Estimates for ideal, clean interfaces

Fdd2 Sr3P4(010) on Fm-3m LiF(100) by surrogate r2SCAN+rVV10 -> interfacial work of separation 0.38 J/m2
Ga2O3(11−20) (corundum type) covered by Mg(0001) by surrogate r2SCAN+rVV10 (remark: this method failed a lab check: a work of adhesion's change between two substrates) -> interfacial work of separation 2.32 J/m2
P-6m2 MoC(10-11) on P-3m1 Ti2O(01-11) by surrogate r2SCAN+rVV10 -> interfacial work of separation 3.62 J/m2
hexagonal Mg(0001) on monoclinic As2Te3(001) by surrogate r2SCAN+rVV10 (remark: this method failed a lab check: work of separation) -> interfacial work of separation 0.91 J/m2
hexagonal NbN(10-10) on spinel Co3O4(100) by surrogate r2SCAN+rVV10 (remark: this method failed a lab check: work of separation) -> interfacial work of separation 2.84 J/m2
orthorhombic perovskite-type SrHfO3(001) covered by CuZn(110) by surrogate r2SCAN+rVV10 (remark: this method failed a lab check: a work of adhesion's change between two substrates) -> interfacial work of separation 1.06 J/m2
bcc Li(110) on orthorhombic Ca2Si(100) by surrogate r2SCAN+rVV10 (remark: this method failed a lab check: work of separation) -> interfacial work of separation 0.99 J/m2
hcp Os(10-11) on α-Cr2O3(10-11) by surrogate r2SCAN+rVV10 (remark: this method failed a lab check: work of separation) -> interfacial work of separation 2.5 J/m2
Fd-3m ScNi2(110) on Ccce AuSn4(010) by surrogate r2SCAN+rVV10 -> interfacial work of separation 2.81 J/m2
orthorhombic P(010) on hexagonal InGaO3(0001) by surrogate r2SCAN+rVV10 -> interfacial work of separation 0.28 J/m2
hexagonal LaGa2(10-12) on hexagonal BN(0001) by surrogate r2SCAN+rVV10 (remark: this method failed a lab check: work of separation) -> interfacial work of separation 0.47 J/m2
trigonal IrGe4(0001) on cubic Mo3Ga(111) by surrogate r2SCAN+rVV10 -> interfacial work of separation 3.95 J/m2
tetragonal MoO2(001) on L21 Co2MnSn(111) by surrogate r2SCAN+rVV10 -> interfacial work of separation 2.72 J/m2
tetragonal CoPt(100) on cubic RuSi(100) by surrogate r2SCAN+rVV10 (remark: this method failed a lab check: work of separation) -> interfacial work of separation 3.73 J/m2
δ-MoN-type MoN(10−10) covered by Ca(111) by surrogate r2SCAN+rVV10 (remark: this method has passed no lab check, and failed one on pairs that react) -> interfacial work of separation 2.35 J/m2
hexagonal CdSe(0001)A on orthorhombic MgB4(100) by surrogate r2SCAN+rVV10 -> interfacial work of separation 0.73 J/m2